# Surrogate-model predictions for possibly hypothetical materials

We ran ML-r²SCAN on Ba3CoC3O3 (P6_3/m, no. 176) and found that its average LTC at room temperature excluding isotope scattering, from r2SCAN Boltzmann transport calculations is 2.1 W m⁻¹ K⁻¹.